Estimated by a model fitted to DFT

C (space group Fd-3m, No. 227), complex of a lanthanum substitutional and hydrogen at an interstitial site
functional: surrogate DFT-HSE06
remark: shallow levels aren't counted
E_c − ε(2+/1+): 4.73 eV

monoclinic ZrO2, complex of iodine replacing oxygen and iron at an interstitial site
functional: ML-predicted DFT-HSE06
E_bind for I_O^1- + Fe_i^0 ⇌ (I_O-Fe_i)^1- (> 0 is attractive): 0.62 eV

SiC (space group F-43m), Y migration by the vacancy mechanism, 3C, on Si's site, paired with a vacancy of Si, charge +1
functional: ML-predicted DFT-HSE06
migration barrier: 6.66 eV

tetragonal GeO2, complex of copper replacing germanium and zinc replacing germanium
functional: ML-DFT-HSE06
remark: shallow levels aren't counted
E_c − ε(4-/5-): 0.52 eV

monoclinic HfO2 (space group P21/c, No. 14), complex of tantalum replacing hafnium and copper at an interstitial site
functional: surrogate DFT-HSE06
E_bind for Ta_Hf^1- + Cu_i^1- ⇌ (Ta_Hf-Cu_i)^2- (> 0 is attractive): 0.28 eV

α-Al2O3, complex of carbon replacing oxygen and potassium at an interstitial site
functional: surrogate DFT-HSE06
remark: shallow levels aren't counted
ε(0/1-) − E_v: 4.68 eV

monoclinic Ga2O3, complex of cadmium replacing gallium and cadmium replacing gallium
functional: estimated DFT-HSE06
E_bind for neutral defects (> 0 is attractive): 0.41 eV

α-quartz SiO2, complex of lutetium replacing silicon and phosphorus replacing silicon
functional: ML-DFT-HSE06
E_bind for E_F = E_v + E_g/2 (> 0 is attractive): 1.57 eV

rhombohedral LaAlO3 (space group R-3c, No. 167), interstitial vanadium diffusion, q=+5
functional: ML-predicted DFT-r2SCAN
migration barrier: 2.78 eV

wurtzite GaN (space group P63mc), Ta on Ga's site next to interstitial Li
functional: ML-predicted DFT-HSE06
E_bind for Ta_Ga^2+ + Li_i^1+ ⇌ (Ta_Ga-Li_i)^3+ (> 0 is attractive): -0.83 eV

bixbyite In2O3 (space group Ia-3), P on In's site next to a vacancy of In
functional: surrogate DFT-HSE06
E_bind for neutral defects (> 0 is attractive): 3.11 eV

Si, complex of cobalt at an interstitial site and nickel at an interstitial site
functional: ML-predicted DFT-HSE06
E_bind for Co_i^1+ + Ni_i^0 ⇌ (Co_i-Ni_i)^1+ (> 0 is attractive): 0.11 eV